Learned estimates of DFT results for possibly hypothetical materials (not simulated directly).

Pd5In3 on Si(110) by ML-r²SCAN with HSE06 band edges (remark: this method failed a lab check) → hole barrier height 0.50 eV
Sc2SiZn (P2_1/m) by ML-r²SCAN → C_abs/V of a small sphere in water (700–1350 nm) 7.74 μm²/μm³
LaCa3Rh8 (R3m) by ML-r²SCAN → longitudinal elastic wave velocity (vl) 4.94 km/s
Ba2Pt5Si4 (Cmce) by ML-r²SCAN → density of states at the Fermi level with spin-orbit coupling 0.348 per eV per atom
Ac4InSeTe2 (P2/m) by ML-r²SCAN+rVV10 → elastic constant C33 68 GPa
ZrRu2 on Si(001) by ML-r²SCAN with HSE06 band edges (remark: this method failed a lab check) → hole barrier height 0.71 eV
AgBaScSe3 (P2_1/m) by ML-r²SCAN → maximum ωLO(Γ) 265 cm⁻¹
LiLuO3Zn (Cmcm) by ML-r²SCAN → hole effective mass along [001] 2.01 mₑ
CuFeGa10Sr3 (R3) by ML-r²SCAN → solar energy absorption of an opaque layer 35.9 %
Be5ClO12P3 (P6_3/m) by ML-r²SCAN + spin-orbit coupling → valence-band spin-splitting strength αv 0.0000 eV Å
Al2Cu2P3S (C2) by ML-r²SCAN → vibrational free energy F_vib at T = 1000 K -302 meV atom⁻¹
Sc5Te5Pd2Pt3Rh5 (C222) by ML-r²SCAN → density of states at the Fermi level with spin-orbit coupling 0.509 per eV per atom
Ba4O11Sn4 (P1) by ML-r²SCAN → spin-orbit-corrected cohesive energy E_coh 5.06 eV/atom
BrCs2I3Sn (Immm) by ML-r²SCAN+rVV10 shifted to the HSE06 gap → Δn(λ → ∞) 0.45
orthorhombic Zn2PN3(100)/trigonal Mg3Nb6O11(10-10) junction by ML-r²SCAN+rVV10 → shortest film–substrate distance 1.93 Å
Rh2SnAu (P-3) by ML-r²SCAN → interband part of Im ε(ω) at a photon energy of 0.75 eV 39.3
Au2FeIr2MnNi2 (R3m) by ML-r²SCAN → maximum plasma frequency 4.35 eV
CsF8GdKLu (C2/c) by ML-r²SCAN → splitting of the top two valence bands 0.001 eV
F6NiRb2Zn (P4mm), neutral vacancy on the rubidium sublattice, Rb-rich chemical potentials by ML-r²SCAN → E_f (unrelaxed) 6.5 eV
H8KLi3N4 (I-4) by ML-r²SCAN → birefringence Δn 0.019
RuAl(110) on TaN-ended TaN(0001) (ε-TaN structure) by ML-r²SCAN+rVV10 (remark: this method failed a lab check) → contact angle (CA) 83 deg
Al2CMgS2 (P-3m1) by ML-DD-r²SCANH → DD-r2SCANH minimum direct gap minus fundamental gap 0.863 eV
Cu3GeSr2Te6 (C2/m) by ML-r²SCAN+rVV10 → density 5.96 g/cc
Mo2Nb5Se2 (C2/m) by ML-r²SCAN → ρλ along the worst axis 21.9 ×10⁻¹⁶ Ω m²
YPdP (P-6m2), neutral Y vacancy, Y-rich by ML-r²SCAN → change in total magnetic moment -0.19 μB
As4P2S6Se3 (Cc) by ML-r²SCAN+rVV10 → predicted bandgap volume deformation potential αV 1.61 eV
RuAl(110) on top of Mo-terminated A15-structured Mo3Si(110) by ML-r²SCAN+rVV10 (remark: this method failed a lab check) → contact angle (CA) 48 deg
Cu2Ga2GdY3 (P4/mmm) by ML-r²SCAN → interband part of Im ε(ω) at a photon energy of 0.5 eV 43.5
Zn2NF (I-42d) by ML-r²SCAN → elastic constant C44 35.7 GPa
CaCrNbO6Sr (Pc) by ML-r²SCAN+U → density 5.18 g/cc
Au2InLa3 (P4/mmm) by ML-r²SCAN → resistivity × MFP along the best axis 14.7 ×10⁻¹⁶ Ω m²
O9Y2Zr3 (C2/m) by ML-r²SCAN shifted to the HSE06 gap → lowest photon energy with direct absorption coefficient α_dir ≥ 1 μm⁻¹ 5.30 eV